- Mo2O2(TeO3) [P21/c, no. 14], (010) surface, from the bulk band edges: ML-HSE06 valence band maximum below the vacuum level 5.8 eV